Surrogate-model predictions

HfO2 [Pca21], Lu on Hf's site next to N on O's site
functional: ML-HSE06
remark: shallow levels aren't counted
location of ε(+1/0) above the valence band edge: 1.97 eV